Values estimated by a neural network for known or invented materials (not calculations)

Within ML-r²SCAN, trigonal Li₂Ti₂Ge₉S₄ (space group P3̄m1, no. 164) is found to have a shear modulus μ of 38.1 GPa.

Within ML-r²SCAN+rVV10 with HSE06 band edges, the HfS₂(0001)/InP(110) heterojunction is found to have a valence band offset (HfS₂ relative to InP) of -1.13 eV.

triclinic RbFeAg₃Bi₂Te₇ (space group P1̄, no. 2) was studied in ML-HSE, where its predicted electronic band gap equals 0.04 eV.

triclinic In₃Cr(BS₃)₄ (space group P1̄, no. 2) was studied in ML-HSE, where its predicted electronic band gap equals 2.18 eV.

A vacant O site in monoclinic Cs₅ScMo₄O₁₆ (space group C2/c, no. 15) (in the growth that favours it most) was studied in ML-r²SCAN with HSE06 band edges (remark: further charges may be stable), where its formation energy (EF = Eg/2) equals 0.19 eV.

Within ML-r²SCAN, CaMg2Y8 (space group C2/m) is found to have a predicted electronic band gap of 0.00 eV.

Within ML-r²SCAN, Mg₃Sn on top of amorphous HfO₂, with 4.5 O/nm² at the interface (remark: a learned potential made the glass) is found to have an unrelaxed work of separation of 3.33 J/m^2.

amorphous B₀.₇Si₀.₃ON₀.₄₃ deposited on GaN was studied in ML-r²SCAN with hybrid band edges (remark: a learned potential made the glass; this method failed a lab check), where its conduction band discontinuity (B₀.₇Si₀.₃O₁N₀.₄₃ relative to GaN) equals 4.13 eV.

Within ML-HSE06 with spin-orbit coupling where it matters, averaged at 300 K, over all directions, BaTi5O11 (space group P21/c) is found to have a HSE06 mean hole effective mass mh* of 4.7 m₀.

Within ML-r²SCAN, the (112̄0) surface plane of rhombohedral PbMgO₃ (space group R3c, no. 161) is found to have an IP of 7.06 eV.

Within ML-r²SCAN, monoclinic LiZnH₃ (space group C2/m, no. 12) is found to have a shear modulus μ of 15.1 GPa.

The (110) surface plane of cubic Pt₃Tl₂Se₂ (space group I2₁3, no. 199) was studied in an ML model of the study of adsorption in HSE06+D4 (starting from r²SCAN's structures), where its E_ads(S) from HSE06+D4 equals -0.95 eV.

Within an ML model of the study of a defect (r²SCAN, against HSE06's band edges), Te on As's site in ZnGaAsS (space group R3m) (remark: further charges may be stable) is found to have a defect formation energy E_f (EF at midgap, most favorable chemical potentials) of 0.80 eV.

Pt(111) deposited on antifluorite-type Na₂O(111) was studied in ML-r²SCAN+rVV10 with HSE06 band edges, where its n-type Schottky barrier height equals 2.66 eV.

the SiC(110) [F4̄3m]/ThO₂(110) heterojunction was studied in ML-r²SCAN+rVV10 with HSE06 band edges, where its valence band offset (SiC relative to ThO₂) equals 2.36 eV.

Within ML-r²SCAN, orthorhombic La₅Zn₂Hg₂ (space group Cmce, no. 64) is found to have a formation energy of -0.38 eV/atom.

amorphous Te76Y17Ti7 oxynitride with 9% N was studied in ML-HSE (remark: a learned potential made the glass), where its predicted bandgap energy with band tails included equals 3.30 eV.

Within ML-r²SCAN, rhombohedral Ca₄LaSc₃Cu₈Au₈ (space group R3̄, no. 148) is found to have a predicted electronic band gap of 0.00 eV.

La incorporated on the Ba sublattice in rhombohedral BaSr(CO₃)₂ (space group R3̄c, no. 167) was studied in ML-DD-RSH-CAM (remark: further charges may be stable), where its acceptor level (−1/0) above Ev equals 7.21 eV.

Within ML-HSE06 + spin-orbit coupling, the junction between Al₀.₈₇₅Ga₀.₁₂₅As₀.₅Sb₀.₅ and AlAs₁₋ₓSbₓ (x = 0.5) (substrate: GaSb(001)) (remark: this method failed a lab check) is found to have a conduction band offset (AlAs₀.₅Sb₀.₅ relative to Al₀.₈₇₅Ga₀.₁₂₅As₀.₅Sb₀.₅) of -0.02 eV.

amorphous Hf56B34Ti10 oxide was studied in ML-r²SCAN+rVV10 (remark: a learned potential made the glass), where its density (d) equals 6.79 g/cc.

Within ML-r²SCAN+rVV10, amorphous Al₀.₅₁B₀.₄₁O₀.₀₈ (mass density 2.712 g cm⁻³) (remark: a learned potential made the glass) is found to have an E-modulus of 219 GPa.

tetragonal Ti₄FeSb₂P₂ (space group I4̄, no. 82) was studied in ML-r²SCAN, where its predicted electronic band gap equals 0.00 eV.

Within ML-r²SCAN, tetragonal Ca₂Pt₄Sn₃Sb (space group P4̄m2, no. 115) is found to have a predicted electronic band gap of 0.00 eV.